Within ML-r2SCAN+rVV10, TaMnTe (Pnma) is found to have a predicted band-gap energy of 0.00 eV.
Within ML-r2SCAN meta-GGA, trigonal Ca3YCu4O8 (P321) is found to have a predicted band-gap energy of 0.00 eV.
MgZn3S4 (R3m) was studied in ML-r2SCAN meta-GGA, where its predicted band-gap energy equals 2.86 eV.
monoclinic PtCu5 (C2/m) was studied in ML-r2SCAN meta-GGA, where its predicted band-gap energy equals 0.00 eV.